# Surrogate-model predictions

ML-r2SCAN+rVV10 gives monoclinic Al$_{2}$Ga$_{2}$Se$_{3}$S$_{3}$(1 0 0) (#4) an ionisation energy of 6.4 eV.
ML-r2SCAN+rVV10 with HSE06 band edges gives monolayer SnSe on Re(0001) (remark: this method failed a lab check) an electron injection barrier of 0.7 eV.
ML-r2SCAN meta-GGA predicts that a MoSr gate on a-Al$_{2}$O$_{3}$, interfacial oxygen 7 nm⁻² (remark: a learned potential made the glass) has an unrelaxed work of separation of 2.2 J m⁻².
ML-r2SCAN+rVV10 gives a film of Ca$_{4}$Bi$_{2}$O(001) on ilmenite-type CaSnO$_{3}$(01$\bar{1}$2) (remark: this method failed a lab check) an ideal work of separation of 1.2 J m⁻².
ML-r2SCAN meta-GGA gives the (001) surface of K2Ti3Te6 (C2/m) a WF of 1.5 eV.
ML-r2SCAN+rVV10 predicts that Pnma PtGe(011) on R-3m Ba2PCl(0001) (remark: this method failed a lab check) has an ideal work of separation of 0.6 J m⁻².
ML-r2SCAN meta-GGA gives tetragonal ordered W$_{0.5}$Mo$_{0.5}$Cr(1 0 4) (#123) a WF of 4.6 eV.
ML-r2SCAN with HSE06 band edges predicts that GaN(000$\bar{1}$) covered by ZrNi$_{2}$Ga (remark: this method failed a lab check) has an electron injection barrier of 1.0 eV.